Properties predicted by machine learning for real and hypothetical materials (not first-principles results):

| Compound | Symmetry | Theory | Linear spin-splitting coefficient of the conduction band [eV Å] |
|---|---|---|---|
| Cs3Ca5P7SO27 | Cm, monoclinic | ML-r²SCAN + SOC | 0.0391 |
| ScAlTeO6 | P-31c, trigonal | ML-r²SCAN + SOC | 0.0000 |